Estimates, from a fitted model

Columns: ML-estimated second-order elastic constant C11 [GPa]; ML-estimated Debye characteristic temperature [K]; ML-estimated highest optical mode frequency [meV]; ML-estimated volume per atom [Å^3]; ML-estimated isotropic shear modulus [GPa]
WVNb (Im-3m, no. 229) is 332 320 37.6 16.0 66
Fe0.3Ni3.7 is 263 459 36.8 11.0 86
ZnBi2 is 64 142 18.2 29 15.3
Ce1.94Pr0.06C2.566 is 145 309 124 16.9 44.0
CsTa3S3O15 is 136 309 153 15.1 32.4
ordered Cs1.5Rb0.5CrO4 is 45.4 205 116 20 11.6
Ni2Mn is 211 426 33.0 11.9 78
Ti0.67V0.33 is 143 282 35.1 16.3 30.5